Rough figures, taken from calculations and perturbed at random.

Within approximate DFT-r2SCAN, the migration barrier for 3D diffusion for Zn migration by the interstitial mechanism in MgO (Fm-3m, rock-salt, charge 0) comes to 0.5 eV.
For reference, the approximate DFT-r2SCAN migration barrier in the (0 0 1) plane for La migration by the vacancy mechanism in GaN (P63mc, wurtzite, on Ga's site, paired with a vacancy of Ga, charge -3) is about 2.64 eV.
Modelling Cr interstitial migration in monoclinic gallium sesquioxide (Ga₂O₃) (#12, β-phase, charge state +3, unpaired electrons: 3) (remark: In r2SCAN a form with the displaced host atom further from the guest, or the host further rearranged, lies up to 0.3 eV below the lowest compact form; By the program's test, r2SCAN's top is a crossing of two electronic states, and not a smooth saddle) with approximate DFT-r2SCAN, one finds that the E_mig along [0 0 1] is 1.42 eV.
Approximate DFT-HSE06 | Ge migration by the vacancy mechanism in Al2O3 (C2/m, θ-phase, on Al's site, paired with a vacancy of Al, charge -2) | E_mig along [0 1 0] | about 3.45 eV
